Estimated by a model fitted to DFT

1. hexagonal Mg(0001)/cubic Ti₂C(111): ML-r2SCAN+rVV10 W_sep 2.98 J m-2
2. Fm-3m Rh2P(111) on Fm-3m KBr(100): ML-r2SCAN+rVV10 (remark: this method failed a lab check: work of separation) W_sep 0.52 J m-2
3. Fm-3m Pd(100) on Fd-3m Ti2C(111): ML-r2SCAN+rVV10 W_sep 5.66 J m-2
4. hexagonal Nd(0001)/rhombohedral Bi(0001): ML-r2SCAN+rVV10 W_sep 1.62 J m-2
5. monoclinic NbTe₂(201̄)/cubic Sc₃InN(111): ML-r2SCAN+rVV10 W_sep 1.7 J m-2
6. hexagonal AuSn(0001)/rhombohedral ZrCl₂(0001): ML-r2SCAN+rVV10 (remark: this method failed a lab check: work of separation) W_sep 0.18 J m-2
7. I-4 Zr3Te(110) on Pnma SrRuO3(010): ML-r2SCAN+rVV10 W_sep 5.64 J m-2
8. orthorhombic YSi(010)/cubic GaP(110): ML-r2SCAN+rVV10 (remark: this method failed a lab check: work of separation) W_sep 1.52 J m-2
9. monoclinic TaSe₃(001)/cubic AlP(110): ML-r2SCAN+rVV10 (remark: this method failed a lab check: work of separation) W_sep 0.5 J m-2
10. Pm-3m LuMg(110) on Fm-3m CaF2(111): ML-r2SCAN+rVV10 (remark: this method failed a lab check: work of separation) W_sep 0.76 J m-2
11. Mo₂N(100) (anti-anatase structure) covered by CuAu(101): ML-r2SCAN+rVV10 (remark: this method has passed no lab check, and failed one on pairs that react) W_sep 2.73 J m-2
12. orthorhombic Cr₃C₂(001)/bcc Cs(100): ML-r2SCAN+rVV10 W_sep 0.76 J m-2
13. tetragonal Cr₅B₃(112)/tetragonal Rb₂HgO₂(101): ML-r2SCAN+rVV10 (remark: this method failed a lab check: work of separation) W_sep 1.3 J m-2
14. B2 TbMg(110)/hexagonal Li₃P(0001): ML-r2SCAN+rVV10 (remark: this method failed a lab check: work of separation) W_sep 0.86 J m-2
15. C15 ScNi₂(100)/cubic Nb₃Sn(100): ML-r2SCAN+rVV10 W_sep 3.8 J m-2
16. tetragonal BaO₂(001)/monoclinic BiVO₄(010): ML-r2SCAN+rVV10 W_sep 0.74 J m-2
17. hexagonal TiB₂(0001)/tetragonal InGaSb₂(100) [zincblende (110)]: ML-r2SCAN+rVV10 (remark: this method failed a lab check: work of separation) W_sep 2.83 J m-2
18. hexagonal Ti₂AlC(0001)/orthorhombic Ba₅Sb₄(201): ML-r2SCAN+rVV10 (remark: this method failed a lab check: work of separation) W_sep 1.9 J m-2
19. Fd-3m YIr2(110) on R-3c Ga2O3(01-12): ML-r2SCAN+rVV10 (remark: this method failed a lab check: work of separation) W_sep 2.5 J m-2
20. hexagonal PtSb(101̄0)/tetragonal ZnSiAs₂(101): ML-r2SCAN+rVV10 (remark: this method failed a lab check: work of separation) W_sep 0.86 J m-2
21. α-Ga(001)/orthorhombic CrSBr(001): ML-r2SCAN+rVV10 (remark: this method failed a lab check: work of separation) W_sep 0.3 J m-2
22. P6/mmm YGa2(10-11) on Fm-3m LiF(100): ML-r2SCAN+rVV10 (remark: this method failed a lab check: work of separation) W_sep 0.55 J m-2
23. orthorhombic Rh₂S₃(010)/tetragonal InGaSb₂(100) [zincblende (110)]: ML-r2SCAN+rVV10 W_sep 1.38 J m-2
24. L12 VIr₃(100)/orthorhombic PtGe(001): ML-r2SCAN+rVV10 W_sep 4.08 J m-2
25. LaInO₃(001) (orthorhombic perovskite structure) covered by NiAl(110): ML-r2SCAN+rVV10 (remark: this method failed a lab check: a work of adhesion's change between two substrates) W_sep 2.01 J m-2
26. fcc Pt(111)/monoclinic TiS₃(001): ML-r2SCAN+rVV10 (remark: this method failed a lab check: work of separation) W_sep 1.43 J m-2
27. P4mm BaTiO3(100) on Fm-3m KCl(100): ML-r2SCAN+rVV10 W_sep 0.4 J m-2
28. P63/mmc Ti2AlC(0001) on I4/mcm Mo2B(101): ML-r2SCAN+rVV10 W_sep 4.83 J m-2
29. fcc Rh(111)/cubic SrHg(100): ML-r2SCAN+rVV10 W_sep 2.82 J m-2
30. Pnnm Pd2B(110) on Pnnm Ti2Se(110): ML-r2SCAN+rVV10 W_sep 3.09 J m-2
31. Fm-3m K2PtCl6(100) on P-31m CdAs2O6(10-10): ML-r2SCAN+rVV10 W_sep 0.32 J m-2
32. hexagonal CaIn₂P₂(0001)/tetragonal Cu₂S(102): ML-r2SCAN+rVV10 W_sep 1.29 J m-2